# Values estimated by a neural network for real and hypothetical materials (not simulated directly)

[ML-r2SCAN+rVV10] melt-quenched amorphous titanium lanthanum niobium oxide (Ti0.57La0.32Nb0.11O1.895) (remark: a learned potential made the glass): Young's modulus = 100 GPa
[ML-r2SCAN+rVV10] melt-quenched amorphous IZO (In:Zn = 98:2) (remark: a learned potential made the glass): Young's modulus = 109 GPa
[ML-r2SCAN+rVV10] melt-quenched amorphous Te-Ga-Si-Ge (24 at.% Ga, 19 at.% Si and 12 at.% Ge, balance Te) (remark: a learned potential made the glass): Young's modulus = 38.3 GPa
[ML-r2SCAN+rVV10] melt-quenched amorphous tin germanium tantalum oxide (Sn0.63Ge0.25Ta0.12O2.06) (remark: a learned potential made the glass): Young's modulus = 105 GPa